Al2GeCl8 (C2/m)
functional: ML-r2SCAN+rVV10
bulk modulus K: 11.5 GPa